Rough figures, taken from calculations and perturbed at random

Crystal, Symmetry, Case, Theory, Remark, Result
4H-SiC, P63mc, Sc on Si's site next to a vacancy of Si, approximate HSE06, Sc_Si–v_Si(-4) may not be converged; Sc_Si–v_Si can rearrange into a lower defect; v_Si(-4) may not be converged; v_Si can rearrange into a lower defect, "binding energy of the complex (EF at the CBM, positive means attraction) -1.44 eV"
Al2O3, C2/m, "N migration by the vacancy mechanism, θ-phase, on O's site, paired with a vacancy of O, charge +1", approximate HSE06, -, migration barrier height along [0 1 0] 2.62 eV
beta-Si3N4, P63/m, P on Si's site next to interstitial H, approximate HSE06, -, (0/2−) charge transition level above the VBM 3.96 eV
Si, -, "tin hopping between interstitial positions, doubly positive", approximate HSE06, -, barrier to long-range migration in three dimensions 1 eV
GaN, -, Zn_Ga-Mn_Ga complex, approximate HSE06, -, "binding energy of the complex (Mn_Ga^{•} + Zn_Ga′ ⇌ (Mn_Ga–Zn_Ga)^{×}, positive means attraction) 0.46 eV"
bromellite (BeO), -, B_Be-B_Be complex, approximate HSE06, the host may rearrange around B_Be–B_Be(-4); B_Be–B_Be(-4) may not be converged; B_Be–B_Be(-6) has rearranged away from the named sites; some electrons of B_Be–B_Be(-6) may be the host's own; B_Be–B_Be(-6) may not be converged, (4−/6−) charge transition level above the VBM 9.41 eV
rutile SnO2, P42/mnm, Sb_Sn-Nb_Sn complex, approximate HSE06, -, "binding energy of the complex (Nb_Sn^{•} + Sb_Sn^{•} + e⁻ ⇌ (Nb_Sn–Sb_Sn)^{•}, positive means attraction) -0.14 eV"
AlN, -, N_i-O_N complex, approximate HSE06, the host may rearrange around O_N–N_i(+1), (1+/0) charge transition level above the VBM 1.95 eV
2H-MoS2, -, C_S-C_S complex, approximate HSE06, -, "binding energy of the complex (EF at the VBM, positive means attraction) 0.59 eV"
bulk 2H-WSe2, -, "cobalt hopping between interstitial positions, singly positive, unpaired electrons: 2", approximate r²SCAN, -, migration energy barrier Em parallel to the (0 0 1) plane 0.66 eV
Rh, -, rhodium-vacancy-assisted migration of rhodium-site platinum, approximate r²SCAN, -, barrier to long-range migration in three dimensions 2.12 eV
rhombohedral LaAlO3, R-3c, Ca on La's site next to Si on Al's site, approximate HSE06, -, "binding energy of the complex (Ca_La^{×} + Si_Al^{•} ⇌ (Ca_La–Si_Al)^{•}, positive means attraction) 0.06 eV"